Machine-learned estimates follow: all values approximate what the named method would give, and none is a calculation or measurement. Some random noise has been added.

This section concerns substitutional Cd on the Si site with Cr at an interstitial site as its nearest neighbour in silicon, whose defect-pair binding energy (all species neutral, positive for attraction) in ML-estimated HSE06 is about 1.51 eV.
ML-estimated HSE06 vacancy-dopant cluster binding energy (amount by which the neutral cluster lies below all its isolated neutral parts) for a monovacancy with one Si and two Sb substituted in its first shell in germanium: 2.62 eV.
As for the nearest-neighbour configuration of one H atom in place of a host Si atom and a single Cd atom replacing Ge in SiGe (F-43m), the neutral-pair binding energy (positive when the pair is more stable than its separate neutral parts) with ML-estimated HSE06 comes out at about 1.57 eV.
Applied to an interstitial Cl atom attached to the vacancy-dopant cluster Se2V in Ge (Fd-3m), ML-estimated HSE06 gives the trap binding energy (last interstitial only, all species neutral, positive if trapped) as 2.7 eV.
What does ML-estimated HSE06 give for the pair stabilization energy (energy saved by combining two neutral defects into a neutral complex) of one N atom in an interstitial position with one Cr atom in an interstitial position as its nearest neighbour in germanium? 2.8 eV.
The ML-estimated HSE06 data give the binding energy of the added interstitial for an interstitial Mo atom added to a monovacancy with three Ga substituted in its first shell in silicon (remark: all defects neutral) as about 2.1 eV.
We consider a complex of the O interstitial and Pd on the Ge sublattice at nearest-neighbour separation in SiGe (remark: all defects neutral), for which the ML-estimated HSE06 binding energy is about 0.2 eV.
Result for Mo at an interstitial site held at a dopant-vacancy complex of composition N4V in Ge (Fd-3m) (remark: all defects neutral), ML-estimated HSE06 level, interstitial trapping energy: 1.6 eV.
The entry for the vacancy-centred BSi2V cluster in germanium (remark: all defects neutral) records the ML-estimated HSE06 total cluster binding energy as 0.0 eV.
Method: ML-estimated HSE06; property: pair dissociation energy (energy needed to split the neutral pair into isolated neutral defects); structure: As occupying one Ge site as a nearest neighbour of an extra Al atom between lattice sites in SiGe, ordered as zinc blende (the real alloy is random); value: 0.43 eV.
Q: What is the ML-estimated HSE06 binding energy (separated minus paired, all defects neutral) for an interstitial H atom and interstitial Co on neighbouring sites in SiGe (F-43m)? A: about 2.0 eV.
